# Values estimated by a neural network for possibly hypothetical materials (not first-principles results)

Formula	Case	Functional	ΔH_sol (elemental solute reference) [eV]
Au	Zr in dilute solid solution	ML-DFT (r2SCAN)	-1.84